At the ML model of the study of adsorption in HSE06 (starting from r2SCAN's structures) level, the (210) facet of Pr₂Zr₂O₇ (Fd3̄m) shows a HSE06 adsorption energy of COOH of -1.30 eV.
According to ML-RPBE, the (011̄3) facet of CoGa₄N₅ (P3m1) has an adsorption energy of atomic hydrogen at the GGA-RPBE level of -0.99 eV.
According to ML-r2SCAN meta-GGA, the (012) surface of Ga3In8IrO18 (P21/m) has an E_ads of NH₃ (r2SCAN) of -1.89 eV.
According to ML-RPBE, the (112) surface of YZn2In (P4/mmm) has an adsorption energy of atomic nitrogen at the GGA-RPBE level of -0.56 eV.
At the ML-RPBE level, the (001) surface of Y3CuGe3 (Imm2) shows an E_ads of OH (RPBE) of -1.56 eV.
At the ML model of the study of adsorption in HSE06 (starting from r2SCAN+rVV10's structures) level, the (111) facet of PbCdBr₄ (P2/c) shows a HSE06 adsorption energy of CO of -0.11 eV.
At the ML-RPBE level, the (001) facet of Au₆USe₂ (P2₁/m) shows an E_ads of CO (RPBE) of -0.13 eV.
According to ML-RPBE, the (101̄4) facet of Cs₇Al₈AsO₁₈ (R3̄m) has an E_ads of N₂ (RPBE) of 1.27 eV.
According to ML-RPBE, the (110) facet of Nb₅Te₄ (I4/m) has an adsorption energy of atomic carbon at the GGA-RPBE level of 3.58 eV.
According to ML-RPBE, the (110) facet of NdBa₃ (Fm3̄m) has an adsorption energy of atomic carbon at the GGA-RPBE level of 2.32 eV.
At the ML model of the study of adsorption in HSE06+D4 (starting from r2SCAN's structures) level, the (411) facet of CaNb₂O₄ (Pmma) shows a ΔE_ads(OH) at the HSE06-D4 level of -1.85 eV.
According to ML-RPBE, the (001) surface of ZrSiO4 (I41/amd) has an E_ads of CO (RPBE) of -0.26 eV.
According to an ML model of the study of adsorption in HSE06 (starting from r2SCAN's structures), the (111) facet of Sr₂Au₄ZnSn₃ (P4̄m2) has a HSE06 adsorption energy of H₂O of -0.69 eV.
At the ML-BEEF-vdW, on RPBE's structures level, the (110) facet of half-Heusler TiPdGe shows an adsorption energy ΔE_H calculated with the BEEF-vdW functional of -0.53 eV.
At the ML model of the study of adsorption in HSE06 (starting from r2SCAN+rVV10's structures) level, the (111) surface of YRu2IrC (P4/mmm) shows a HSE06 ΔE_ads(S) of -2.92 eV.
At the ML-r2SCAN meta-GGA level, the (110) facet of LaFe₂Pt₄ (P4/mmm) shows an E_ads of OOH (r2SCAN) of 2.40 eV.
At the ML model of the study of adsorption in HSE06 (starting from r2SCAN+rVV10's structures) level, the (0001) facet of Rh₃InSnS₂ (R3̄m) shows a HSE06 ΔE_ads(H) of -0.59 eV.
According to an ML model of the study of adsorption in HSE06 (starting from r2SCAN's structures), the (310) facet of Bi₂CrO₆ (C2/c) has a HSE06 ΔE_ads(H) of -1.21 eV.
According to ML-RPBE, the (101̄0) facet of Nb₄TaC₃ (P6₃/mmc) has an adsorption energy of atomic hydrogen at the GGA-RPBE level of -0.94 eV.
At the ML model of the study of adsorption in HSE06 (starting from r2SCAN's structures) level, the (110) facet of Ga₂SiO₅ (Pnnm) shows a HSE06 adsorption energy of H₂O of -0.80 eV.
At the ML-RPBE level, the (021) facet of LiCe₂Ni₄Ag₃Pd₅ (Cmce) shows an E_ads of OH (RPBE) of -1.00 eV.
At the ML-r2SCAN meta-GGA level, the (001) surface of Ti4CrIr3 (P4/mmm) shows a meta-GGA (r2SCAN) adsorption energy for *H of -0.85 eV.
At the ML-RPBE level, the (001) facet of Ba₃Mn₂Rh₄Se₈O₆ (P2₁/m) shows an adsorption energy of atomic carbon at the GGA-RPBE level of 3.92 eV.
At the ML-RPBE level, the (101̄1) facet of CsPdAs (P6̄m2) shows an adsorption energy of atomic hydrogen at the GGA-RPBE level of -0.01 eV.
According to ML-RPBE, the (010) facet of AgMg₃Pd(NbO₄)₃ (Imma) has an adsorption energy of atomic oxygen at the GGA-RPBE level of 2.31 eV.
According to ML-RPBE, the (11-2) surface of Tm5Ir2O12 (C2/m) has an adsorption energy of atomic hydrogen at the GGA-RPBE level of -0.94 eV.
At the ML-r2SCAN meta-GGA level, the (110) facet of CsCl-type TaMo shows an E_ads of NH₃ (r2SCAN) of -1.05 eV.
According to ML-BEEF-vdW, on RPBE's structures, the (111̄) facet of Ba₃AgAl (P2₁/m) has an adsorption energy ΔE_S calculated with the BEEF-vdW functional of -3.11 eV.
According to an ML model of the study of adsorption in HSE06+D4 (starting from r2SCAN's structures), the (331) facet of RbK₂P (Fm3̄m) has a ΔE_ads of H (HSE06-D4) of -0.29 eV.
At the ML-RPBE level, the (401̄) facet of Sc₈MgHf₂ (C2/m) shows an adsorption energy of atomic nitrogen at the GGA-RPBE level of -3.24 eV.
According to ML-r2SCAN meta-GGA, the (010) facet of LiIrB (Fddd) has an E_ads of CO (r2SCAN) of -2.39 eV.
According to ML-r2SCAN meta-GGA, the (110) facet of Na₄TiO₄ (I4/m) has a meta-GGA (r2SCAN) adsorption energy for *H of 0.51 eV.